| crystal | space group | functional | remark | result |
|---|---|---|---|---|
| orthorhombic intermetallic BaAgGa2Sn | Imm2 | ML-r2SCAN meta-GGA | - | predicted band-gap energy 0.00 eV |
| crystalline IrNb on amorphous SiO2 | - | ML-r2SCAN meta-GGA | a learned potential made the glass | unrelaxed work of separation 2.35 J m⁻² |